According to ML-r²SCAN, from the Fermi surface, NbPtTe5 [Cmcm] has a mean plasma frequency of 3.00 eV.
According to ML-r2SCAN, Sr9Ti2Ni6Te4As12Au12 [Immm] has a plasma energy in r2SCAN of 2.31 eV.
At the ML-r²SCAN with HSE06 band edges level, an AuCu3/InAs(110) Schottky contact (remark: this method failed a lab check) shows an electron barrier of -0.36 eV.
At the ML-r2SCAN level, the (100) facet of NdZn2Ga2 [I4/mmm] shows a surface energy of 1.25 J/m2.
According to ML-r2SCAN, ordered Sr0.8Ca1.2SnN2 [P4_2/mbc] has a predicted band gap of 0.06 eV.
At the ML-RPBE level, the (010) surface of La3GaCo4 [Cc] shows an adsorption energy of OH by RPBE of -1.72 eV.
At the ML-r2SCAN level, Ta6WRh [R3m] shows a plasma frequency of 4.63 eV.
According to ML-r2SCAN, CaLu3AlSiO9 [P2_1/c] (temperature: 300) has a mean lattice thermal conductivity with one isotope of each element at 300 K by the Boltzmann equation in r2SCAN of 1.88 W/(m K).